Neural-network predictions for materials that may not exist (not calculations).

1. Ca6Si2NH (P2_1/c), (10-1) facet: an ML model of the study of adsorption in HSE06 (starting from r²SCAN's structures) adsorption energy E_ads of S at the HSE06 level -2.6 eV
2. ZrHf2Si (Cmcm), (010) facet: an ML model of the study of adsorption in HSE06 (starting from r²SCAN+rVV10's structures) E_ads of CO (HSE06) -2.6 eV
3. CuFe2GeC (Immm), (103) facet: ML-RPBE hydrogen adsorption energy calculated with the RPBE functional -0.3 eV
4. IrZr6As2 (P-62m), (11-21) facet: ML-r2SCAN energy of carbon adsorption with the regularized-restored SCAN (r²SCAN) functional 0.7 eV
5. La3Te5 (P6_3/mcm), (0001) facet: ML-RPBE ΔE_ads(CH3) at the RPBE level 0.8 eV
6. Pb3Bi24ThTe20Se5S3 (Cm), (001) surface: ML-RPBE ΔE_ads(OH) at the RPBE level 0.3 eV
7. GaIn2Sr8 (C2/m), (201) facet: ML-RPBE nitrogen adsorption energy calculated with the RPBE functional -0.7 eV
8. BiCo2Sc5 (I4/mcm), (111) facet: an ML model of the study of adsorption in HSE06 (starting from r²SCAN's structures) adsorption energy E_ads of H at the HSE06 level -1.1 eV
9. VIn3Cu9Pt6 (I4/mmm), (101) surface: ML-RPBE ΔE_ads(OH) at the RPBE level -0.5 eV
10. Ti5Ir8In5 (C2/m), (001) surface: ML-r2SCAN energy of fluorine adsorption with the regularized-restored SCAN (r²SCAN) functional -0.6 eV
11. Mo3Te5 (Cm), (51-2) facet: ML-BEEF-vdW, on RPBE's structures H adsorption energy (BEEF-vdW) 0.1 eV
12. BiOTe (P2_13), (100) facet: ML-r2SCAN energy of nitrogen adsorption with the regularized-restored SCAN (r²SCAN) functional 2.0 eV
13. AuPd2Mg6 (P4_2/mnm), (103) facet: ML-r2SCAN energy of hydrogen adsorption with the regularized-restored SCAN (r²SCAN) functional -0.3 eV
14. K2SeO4 (Pnma), (102) surface: an ML model of the study of adsorption in HSE06 (starting from r²SCAN's structures) E_ads of CO (HSE06) -0.2 eV
15. SeZn (Pm-3m), (221) surface: ML-RPBE hydrogen adsorption energy calculated with the RPBE functional 0.8 eV
16. Cd3SrO4 (R-3m), (11-20) facet: an ML model of the study of adsorption in HSE06+D4 (starting from r²SCAN's structures) F adsorption energy (HSE06+D4) 0.9 eV